Estimated by a model fitted to DFT

Task: estimate the ML-estimated HSE06 result for a nearest-neighbor pair of a W_Ga substitution and Mg in place of one Ga atom in beta-Ga2O3.
Answer: equilibrium binding energy at mid-gap 0.97 eV

Task: estimate the estimated HSE06 result for lutetium in place of one zirconium atom next to a missing zirconium atom in baddeleyite (ZrO2).
Answer: neutral complex dissociation energy -0.04 eV

Task: estimate the ML-predicted HSE06 result for a single Sr atom replacing Si in the first coordination shell of the Mg-on-Si substitution in α-quartz SiO2.
Answer: energy lowering upon pairing, Mg_Si(-1) + Sr_Si(0) → Mg_Si–Sr_Si(-1) 3.23 eV

Task: estimate the ML-predicted HSE06 result for the first-neighbour pair formed by the H interstitial and Te at a site normally held by N in orthorhombic Si2N2O.
Answer: binding energy of the pair in charge state 0 1.8 eV

Q: What does ML-predicted HSE06 give for the 1NN complex of interstitial C with the Sr-on-La substitution in A-type La2O3?
A: The binding energy of the complex formed via Sr_La(-1) + C_i(+4) → Sr_La–C_i(+3) is 1 eV.

Task: estimate the surrogate HSE06 result for Cu at an interstitial site and a vacancy on the Al sublattice on neighbouring sites in alpha-Al2O3.
Answer: association energy for v_Al(-3) + Cu_i(+1) → v_Al–Cu_i(-2) 2.81 eV

Q: What does ML-estimated HSE06 give for the first-neighbour pair formed by the F-on-O substitution and an interstitial Ni atom in bixbyite In2O3 [Ia-3]?
A: The energy lowering upon pairing, F_O(+1) + Ni_i(+2) → F_O–Ni_i(+3) is -0.8 eV.

Q: What does estimated HSE06 give for boron on the silicon site paired with substitutional magnesium on the silicon sublattice in 4H-SiC [P63mc]?
A: The binding energy of the complex formed via B_Si(-1) + Mg_Si(+1) → B_Si–Mg_Si(0) is 0.87 eV.

Q: What does surrogate HSE06 give for the complex formed by zirconium incorporated on the hafnium sublattice and interstitial vanadium in m-hafnia?
A: The binding energy of the complex for neutral defects (energy released on pairing) is 0.12 eV.

Task: estimate the ML-DFT-HSE06 result for the vanadium interstitial adjacent to the vanadium interstitial in silicon.
Answer: pair binding energy for EF at the VBM (isolated defects minus complex) -0.17 eV

Q: What does ML-estimated HSE06 give for an extra, interstitial O atom beside Li substituting for Si in beta-Si3N4?
A: The binding energy with pair and constituents neutral is 1.85 eV.

Task: estimate the ML-predicted HSE06 result for a complex of substitutional S on the Si sublattice and a Ni_i interstitial in zinc-blende SiGe (an ordered alloy).
Answer: binding energy (positive if they attract) (Fermi level at the valence band's top) -0.03 eV

Q: What does estimated HSE06 give for the Re_Ga substitutional defect adjacent to a single W atom replacing In in crystalline InGaZnO4, with Ga and Zn ordered in rows?
A: The Fermi-level-dependent binding energy at the conduction band's bottom is 0.28 eV.

Q: What does ML-predicted HSE06 give for a complex of Fe on the Hf site and Nb in place of one Hf atom in HfSiO4 [I41/amd]?
A: The fixed-charge binding energy (q = -1) is 0.35 eV.

Q: What does ML-HSE06 give for Na on Al's site next to Sb on Al's site in wurtzite AlN?
A: The binding energy (Fermi level at the conduction band's bottom) is -0.04 eV.

Task: estimate the estimated HSE06 result for As in place of one Ga atom paired with Mg in place of one Ga atom in wurtzite GaN.
Answer: binding energy for E_F pinned at mid-gap 1.03 eV